These calculated values have been blurred a little, so none is exact

wurtzite AlN in P63mc, Hf on Al's site next to Sc on Al's site by approximate HSE06 → binding energy of the complex for Hf_Al′ + Sc_Al× -> (Hf_Al–Sc_Al)′ (positive if bound) 1.06 eV
wurtzite GaN in P6₃mc, substitutional Ge on the Ga site neighboring substitutional F on the N site by approximate HSE06 → binding energy of the complex for neutral defects (positive if bound) 0.99 eV
β-Si₃N₄, substitutional B on the Si site neighboring substitutional B on the Si site by approximate HSE06 → binding energy of the complex for B_Si′ + B_Si′ -> (B_Si–B_Si)′′ (positive if bound) -0.89 eV
4H-SiC, O interstitial neighboring substitutional Cl on the C site by approximate HSE06 → binding energy of the complex for E_F at the VBM (positive if bound) -0.37 eV
molybdenite (MoS₂) in P6₃/mmc, substitutional Re on the Mo site neighboring substitutional N on the S site by approximate HSE06 (remark: the donor level of Re_Mo is probably too deep) → binding energy of the complex for N_S′ + Re_Mo• -> (N_S–Re_Mo)× (positive if bound) 0.55 eV
monoclinic HfO₂ in P2₁/c, H interstitial neighboring the F interstitial by approximate HSE06 (remark: F_i–H_i can rearrange into a lower defect; F_i can rearrange into a lower defect) → binding energy of the complex for Fᵢ′ + Hᵢ′ -> (Fᵢ–Hᵢ)′′ (positive if bound) -0.44 eV
cubic GaAs, missing Ga atom neighboring substitutional In on the Ga site by approximate HSE06 (remark: In_Ga–v_Ga can rearrange into a lower defect; v_Ga can rearrange into a lower defect) → binding energy of the complex for In_Ga× + v_Ga′′ -> (In_Ga–v_Ga)′′ (positive if bound) 0.2 eV
monoclinic ZrO₂ in P2₁/c, substitutional Si on the Zr site neighboring substitutional Ge on the Zr site by approximate HSE06 → binding energy of the complex for Ge_Zr× + Si_Zr• -> (Ge_Zr–Si_Zr)• (positive if bound) 0.84 eV
ordered Hf₀.₅Zr₀.₅O₂ in Pc, substitutional Ti on the Hf site neighboring substitutional La on the Hf site, chemically ordered alloy by approximate HSE06 → binding energy of the complex for neutral defects (positive if bound) 0.35 eV
BN in F-43m, Be on B's site next to Be on B's site by approximate HSE06 → binding energy of the complex for Be_B′ + Be_B′ + h⁺ -> (Be_B–Be_B)′ (positive if bound) 0.52 eV
Cu2O in Pn-3m, Zn on Cu's site next to Zn on Cu's site by approximate HSE06 → binding energy of the complex for neutral defects (positive if bound) 0.83 eV
zinc-blende InP in F-43m, Mg on In's site next to interstitial H by approximate HSE06 → binding energy of the complex for E_F at midgap (positive if bound) 0.77 eV